Learned estimates of DFT results for known or invented materials.

Q: What does ML-DFT (r2SCAN) give for the (11-20) surface of ReF₃ [#166]?
A: The ionization energy is 6.7 eV.

Q: What does ML-r2SCAN+rVV10 give for the (021) surface of CsTl₃Mn₄Se₆ [#12]?
A: The ionization energy is 4.1 eV.

Task: estimate the ML-DFT (r2SCAN) result for the (001) surface of Sr2HfZrN4 [Pmma].
Answer: ionization energy 2.4 eV

Q: What does ML-DFT (r2SCAN) give for the (001) surface of lead thiohypodiphosphate [#2]?
A: The ionization energy is 6.2 eV.